a-Sb$_{16}$P$_{17}$Te$_{44}$Se$_{23}$ (at.%)
functional: ML-r2SCAN with HSE06's shift
remark: a learned potential made the glass; this method failed a lab check
predicted optical band gap (Tauc): 0.78 eV

a-As$_{12}$Te$_{56}$Se$_{32}$ (at.%)
functional: ML-r2SCAN with HSE06's shift
remark: a learned potential made the glass; this method failed a lab check
predicted optical band gap (Tauc): 0.69 eV

a-Hf$_{0.93}$Sr$_{0.07}$O$_{1.5}$N$_{0.29}$
functional: ML-r2SCAN with HSE06's shift
remark: a learned potential made the glass; this method failed a lab check
predicted optical band gap (Tauc): 4.10 eV

amorphous La39Si34Bi16N11 oxide
functional: ML-r2SCAN with HSE06's shift
remark: a learned potential made the glass; this method failed a lab check
predicted optical band gap (Tauc): 4.25 eV

a-Si$_{0.95}$Zr$_{0.03}$B$_{0.02}$O$_{1.68}$N$_{0.21}$
functional: ML-r2SCAN with HSE06's shift
remark: a learned potential made the glass; this method failed a lab check
predicted optical band gap (Tauc): 5.51 eV

a-B$_2$O$_3$–La$_2$O$_3$ (74 mol% B$_2$O$_3$, 26 mol% La$_2$O$_3$)
functional: ML-r2SCAN with HSE06's shift
remark: a learned potential made the glass; this method failed a lab check
predicted optical band gap (Tauc): 6.65 eV

amorphous Ge53Al47 oxide
functional: ML-r2SCAN with HSE06's shift
remark: a learned potential made the glass; this method failed a lab check
predicted optical band gap (Tauc): 4.48 eV

amorphous Co59Bi41 oxide
functional: ML-r2SCAN with HSE06's shift
remark: a learned potential made the glass; this method failed a lab check
predicted optical band gap (Tauc): 3.37 eV